ML estimates for real and hypothetical materials (not first-principles results)

When N on Se's site in GeRhSe (space group P21) (in the growth that favours it most) is calculated with ML-r2SCAN with HSE06 band edges (remark: further charges may be stable), the defect formation energy ΔHD,q (q = -1, EF = EV) is 4.19 eV. We ran ML-r2SCAN with HSE06 band edges on a S antisite on the Cd site (SCd) in orthorhombic BeCdS₂ (space group Pna2₁, #33) (in the growth that favours it most) (remark: further charges may be stable) and found that its defect formation energy ΔHD,q (q = -1, EF = EV) is 4.07 eV. When F replacing Se (FSe) in orthorhombic HgCu₂SiSe₄ (space group Pmn2₁, #31) (in the growth that favours it most) is calculated with ML-r2SCAN with HSE06 band edges (remark: further charges may be stable), the defect formation energy ΔHD,q (q = -1, EF = EV) is 2.58 eV. We ran ML-r2SCAN with HSE06 band edges on N on O's site in NiGa2O4 (space group Imma) (in the growth that favours it most) (remark: further charges may be stable) and found that its defect formation energy ΔHD,q (q = -1, EF = EV) is 4.23 eV. We ran ML-r2SCAN with HSE06 band edges on interstitial H in YCuSe2 (space group C2/m) (in the growth that favours it most) (remark: further charges may be stable) and found that its defect formation energy ΔHD,q (q = -1, EF = EV) is 2.86 eV. We ran ML-r2SCAN with HSE06 band edges on an As antisite on the Si site (AsSi) in tetragonal MgSiAs₂ (magnesium silicon arsenide) (space group I4̄2d, #122) (in the growth that favours it most) (remark: further charges may be stable) and found that its defect formation energy ΔHD,q (q = -1, EF = EV) is 2.89 eV. We ran ML-r2SCAN with HSE06 band edges on interstitial O in Hf3GeO8 (space group I-42m) (in the growth that favours it most) (remark: further charges may be stable) and found that its defect formation energy ΔHD,q (q = -1, EF = EV) is 6.15 eV. When Mg on Sc's site in BiScS3 (space group P21/m) (in the growth that favours it most) is calculated with ML-r2SCAN+rVV10 with HSE06 band edges (remark: further charges may be stable), the defect formation energy ΔHD,q (q = -1, EF = EV) is 1.07 eV. When an In antisite on the Li site (InLi) in monoclinic In₃Li₃Si₃Se₈S₄ (space group P2₁/c, #14) (in the growth that favours it most) is calculated with ML-r2SCAN with HSE06 band edges (remark: further charges may be stable), the defect formation energy ΔHD,q (q = -1, EF = EV) is 4.11 eV. We ran ML-r2SCAN with HSE06 band edges on La replacing Sr (LaSr) in orthorhombic Sr₂GeO₄ (strontium orthogermanate) (space group Fddd, #70) (in the growth that favours it most) (remark: further charges may be stable) and found that its defect formation energy ΔHD,q (q = -1, EF = EV) is 6.18 eV. When C on O's site in Sr2CuGaO3S (space group P4/nmm) (in the growth that favours it most) is calculated with ML-r2SCAN with HSE06 band edges (remark: further charges may be stable), the defect formation energy ΔHD,q (q = -1, EF = EV) is 6.89 eV. We ran ML-r2SCAN with HSE06 band edges on interstitial H (Hᵢ) in tetragonal Ba₃SiO₅ (tribarium silicate) (space group I4/mcm, #140) (in the growth that favours it most) (remark: further charges may be stable) and found that its defect formation energy ΔHD,q (q = -1, EF = EV) is 5.10 eV. When a S self-interstitial (Sᵢ) in tetragonal MgCd₄S₅ (space group I4̄m2, #119) (in the growth that favours it most) is calculated with ML-r2SCAN with HSE06 band edges (remark: further charges may be stable), the defect formation energy ΔHD,q (q = -1, EF = EV) is 4.28 eV. When Cl replacing S (ClS) in hexagonal GeS (germanium monosulfide) (space group P6̄m2, #187) (in the growth that favours it most) is calculated with ML-r2SCAN+rVV10 with HSE06 band edges (remark: further charges may be stable), the defect formation energy ΔHD,q (q = -1, EF = EV) is 2.16 eV. When Al replacing Ge (AlGe) in tetragonal MgGeP₂ (magnesium germanium phosphide) (space group I4̄2d, #122) (in the growth that favours it most) is calculated with ML-r2SCAN with HSE06 band edges (remark: further charges may be stable), the defect formation energy ΔHD,q (q = -1, EF = EV) is 1.50 eV. When H replacing Se (HSe) in monoclinic GeMo₂Se₄ (space group P2₁/c, #14) (in the growth that favours it most) is calculated with ML-r2SCAN+rVV10 with HSE06 band edges (remark: further charges may be stable), the defect formation energy ΔHD,q (q = -1, EF = EV) is 2.31 eV. We ran ML-r2SCAN+rVV10 with HSE06 band edges on Sn replacing Sb (SnSb) in monoclinic K₃BSb₂ (space group C2/c, #15) (in the growth that favours it most) (remark: further charges may be stable) and found that its defect formation energy ΔHD,q (q = -1, EF = EV) is 2.18 eV. When O replacing As (OAs) in cubic AlAs (aluminum arsenide) (space group F4̄3m, #216) (in the growth that favours it most) is calculated with ML-r2SCAN with HSE06 band edges (remark: further charges may be stable), the defect formation energy ΔHD,q (q = -1, EF = EV) is 4.58 eV. When Cu on Zn's site in LiCuZnSnTe4 (space group I-4) (in the growth that favours it most) is calculated with ML-r2SCAN+rVV10 with HSE06 band edges (remark: further charges may be stable), the defect formation energy ΔHD,q (q = -1, EF = EV) is 0.53 eV. When Bi on F's site in Ca2BiF (space group P21/c) (in the growth that favours it most) is calculated with ML-r2SCAN+rVV10 with HSE06 band edges (remark: further charges may be stable), the defect formation energy ΔHD,q (q = -1, EF = EV) is 3.60 eV. We ran ML-r2SCAN with HSE06 band edges on interstitial O in LuVO4 (space group I41/a) (in the growth that favours it most) (remark: further charges may be stable) and found that its defect formation energy ΔHD,q (q = -1, EF = EV) is 6.04 eV. We ran ML-r2SCAN+rVV10 with HSE06 band edges on an Al antisite on the Zn site (AlZn) in rhombohedral AlZnSbTe (space group R3m, #160) (in the growth that favours it most) (remark: further charges may be stable) and found that its defect formation energy ΔHD,q (q = -1, EF = EV) is 3.17 eV. We ran ML-r2SCAN+rVV10 with HSE06 band edges on V on Bi's site in Bi2S3 (space group R-3m) (in the growth that favours it most) (remark: further charges may be stable) and found that its defect formation energy ΔHD,q (q = -1, EF = EV) is 1.86 eV.